# ML estimates for possibly hypothetical materials (not simulated directly)

Formula  Space group  System  Functional  Remark  Result
amorphous Si–B–O–N (26 at.% Si, 10.1 at.% B, 57.5 at.% O and 6.4 at.% N)  -  -  ML-DFT-r2SCAN  a learned potential made the glass  static dielectric constant 3.93
C10H7N3  P-1  (01-1) surface  ML-DFT-r2SCAN  -  E_surf 0.06 J m-2
Rb2NaRhF6  Fm-3m, No. 225  -  ML-DFT-r2SCAN  -  m_e* 2.39 mₑ
Pt (111) on a C40-structured NbSi2 (11−21) substrate  -  -  ML-r2SCAN+rVV10  this method failed a lab check  interfacial work of separation 4.68 J m-2
monolayer Sb2Te3 on Ag(100)  -  -  ML-r2SCAN+rVV10  -  ideal work of separation (unrelaxed) 0.85 J m-2
Mo(110) on ZnTiO3(10−14) (ilmenite structure)  -  -  ML-r2SCAN+rVV10  this method failed a lab check  interfacial work of separation 2.09 J m-2
Sr2Mg3S5  Cmcm, No. 63  -  ML-HSE06 with spin-orbit coupling where it matters, averaged at 300 K, over all directions  -  average hole effective mass (HSE06) 1.04 mₑ
CaCoSi  P4/nmm, No. 129  Co–Si exchange defect, charge: 0  ML-DFT-r2SCAN  -  antisite pair formation energy (nearby sites) 3.08 eV
amorphous Bi–Si–Zr–O (29.4 at.% Bi, 6.1 at.% Si, 2.7 at.% Zr and 61.8 at.% O)  -  -  ML-DFT-r2SCAN  a learned potential made the glass  static dielectric constant 23.3
Sc6Co2As (013)  Immm, No. 71  -  ML-DFT-r2SCAN  -  E_surf 1.36 J m-2
Pd6AuPt8  R-3, No. 148  -  ML-DFT-r2SCAN  -  formation energy per atom -0.01 eV per atom
monolayer BiOCl on Ti3C2Cl2  -  -  ML-r2SCAN+rVV10  -  ideal work of separation (unrelaxed) 0.21 J m-2